Learned estimates of DFT results

K4Rb2Bi2Te3O3(100) slab (space group P213) | ML-r2SCAN+rVV10 | ionization potential: 3.90 eV
CuGa2S(SeS3)3 (space group Pmna), neutral S vacancy (VS), under sulfur-rich conditions | ML-DFT (r2SCAN) | defect formation energy: 0.28 eV
amorphous AlTaO4 in contact with Ge | ML-r2SCAN with hybrid band edges (remark: a learned potential made the glass; this method failed a lab check) | electron barrier: 2.15 eV
Y4Mn2Si2Ni2P3O22 (space group P1) | ML-r2SCAN+U, with HSE06's ε∞ | static permittivity: 11.1
Nb3Co/amorphous HfSiO4 interface | ML-DFT (r2SCAN) (remark: a learned potential made the glass) | unrelaxed work of separation: 2.02 J/m²
Rb3H3P2O8 (space group C2/m) | an ML model of an optimally tuned hybrid with spin-orbit coupling | predicted band gap: 9.40 eV
Zr3Br8Cl4 (space group P21/c) | ML-hybrid DFT (HSE06) | predicted band gap: 3.71 eV
amorphous Al17.7Ti14.2Sr6.5O61.5 | ML-r2SCAN+rVV10 (remark: a learned potential made the glass) | formation energy: -3.30 eV/atom
ScAl2RuB2 (space group Cmmm), (110) surface | ML-RPBE | adsorption energy of N by RPBE: -1.34 eV
Bi2MgSe4 (space group P4122), (210) surface | ML-r2SCAN+rVV10 | surface energy: 0.46 J/m²
Tl(0001)–1L-ZrS2 interface | ML-r2SCAN+rVV10 with HSE06 band edges (remark: this method failed a lab check) | electron barrier: 0.28 eV
amorphous gallium-silicon-antimony-tellurium-sulfur (6 at.% Ga, 20 at.% Si, 7 at.% Sb, 45 at.% Te and 22 at.% S) | ML-r2SCAN+D3 (remark: a learned potential made the glass) | predicted gap without tail states: 1.48 eV
LuCo3B (space group Pm-3m) | ML-r2SCAN+rVV10 | bulk modulus: 169 GPa
CaZn2Cu2Ge2 (space group P-6m2) | ML-DFT (r2SCAN) | resistivity at 300 K: 17.9 μΩ cm
TaV2/ZnSe(001) stack | ML-DFT (r2SCAN) | interface energy: 0.40 J/m²
amorphous Ge31.3Sc5.5O48N15.2 | ML-r2SCAN+rVV10 (remark: a learned potential made the glass) | formation energy: -1.61 eV/atom
MnAl8VGaNi2 (space group Pmma) | ML-DFT (r2SCAN) | resistivity at 300 K: 32.2 μΩ cm
amorphous germanium-arsenic-selenium (15 at.% Ge, 32 at.% As and 53 at.% Se) | ML-hybrid DFT (HSE06) (remark: a learned potential made the glass) | predicted gap without tail states: 2.14 eV
Ac2MgZrTe6 (space group P21/c), neutral Te vacancy (VTe), under tellurium-rich conditions | ML-r2SCAN+rVV10 | defect formation energy: 3.16 eV
Pd5AuP2 (space group Immm) | ML-DFT (r2SCAN) | predicted band gap: 0.00 eV
Na2Si12O25 (space group P1) | ML-GW (G0W0 from r2SCAN) | predicted band gap: 8.51 eV
Ag(110) [Fm-3m] on Be2C(111) [Fm-3m] | ML-r2SCAN+rVV10 (remark: this method failed a lab check) | work of separation: 1.03 J/m²
K2Bi6Sb5O24 (space group P4/mmm) | ML-DFT (r2SCAN) | bulk modulus: 142 GPa
Sr2GeSiAs4 (space group C2/c), Ge and Si on each other's sites, charge: 0 | ML-DFT (r2SCAN) | energy to exchange two nearby atoms: 0.15 eV
Tb4GaMo3 (space group Pmm2), (001) surface | ML-RPBE | adsorption energy of O by RPBE: -2.24 eV
ludwigite-type Ni2GaO2(BO3) | ML-r2SCAN+U (remark: without LO-TO splitting) | top optical phonon: 1372 cm⁻¹
Mg2ZrPt3 (space group P4/mmm) | ML-DFT (r2SCAN) | predicted band gap: 0.00 eV
Re12PtSi3 (space group Pmmm) | ML-DFT (r2SCAN) | energy of formation: -0.08 eV per atom
CsPbHgBr5 (space group Pm) | ML-DFT (r2SCAN) | predicted band gap: 2.49 eV
Hf4CdGaC2 (space group P-6m2) | ML-DFT (r2SCAN) | predicted band gap: 0.00 eV
Pd3H2 (space group Pnnm) | ML-DFT (r2SCAN) | predicted band gap: 0.00 eV
β-(AlxGa1−x)2O3 (x = 0.375)/β-AlInxGa1−xO3 (x = 0.5), coherently strained to (001)-oriented β-AlGaO3 | an ML model of a dielectric-dependent hybrid with spin–orbit coupling (remark: this method failed a lab check) | hole barrier from the first layer into the second: -0.22 eV